# Surrogate-model predictions for known or invented materials

1. Ca0.5Pb0.5Zr0.75Sn0.25O3/K0.5Na0.5NbO3 heterojunction, pseudomorphic on Ba0.5Pb0.5TiO3(001): an ML model of a dielectric-dependent hybrid + spin-orbit coupling (remark: this method failed a lab check) electron barrier from the first layer into the second -2.35 eV
2. KNbO3/AgTaO3 on K0.5Ag0.5TaO3(001): an ML model of a dielectric-dependent hybrid + spin-orbit coupling (remark: this method failed a lab check) electron barrier from the first layer into the second 0.81 eV
3. K0.5Na0.5TaO3/AgTaO3 on SrTiO3(001): an ML model of a dielectric-dependent hybrid + spin-orbit coupling (remark: this method failed a lab check) electron barrier from the first layer into the second 0.05 eV
4. PbTiO3/PbTi0.25Ge0.75O3 on SrTiO3(001): an ML model of a dielectric-dependent hybrid + spin-orbit coupling (remark: this method failed a lab check) electron barrier from the first layer into the second 0.07 eV
5. BiAlO3/CaSn0.25Ti0.75O3 heterojunction, pseudomorphic on SrGeO3(001): an ML model of a dielectric-dependent hybrid + spin-orbit coupling (remark: this method failed a lab check) electron barrier from the first layer into the second 0.48 eV
6. K0.5Ag0.5TaO3/KTa0.75Nb0.25O3 on KTa0.5Nb0.5O3(001): an ML model of a dielectric-dependent hybrid + spin-orbit coupling (remark: this method failed a lab check) electron barrier from the first layer into the second -0.32 eV
7. KNbO3/Ba0.5Sr0.5TiO3 heterojunction, pseudomorphic on Ba0.5Sr0.5TiO3(001): an ML model of a dielectric-dependent hybrid + spin-orbit coupling (remark: this method failed a lab check) electron barrier from the first layer into the second 0.57 eV
8. Ca0.5Pb0.5SnO3/NaTa0.5Sb0.5O3 on BiAl0.75Lu0.25O3(001): an ML model of a dielectric-dependent hybrid + spin-orbit coupling (remark: this method failed a lab check) electron barrier from the first layer into the second 0.35 eV